## TbPdSn (Pnma)
ML-DFT (r2SCAN) results
absorptive part of the interband relative permittivity at 1.5 eV: 17.4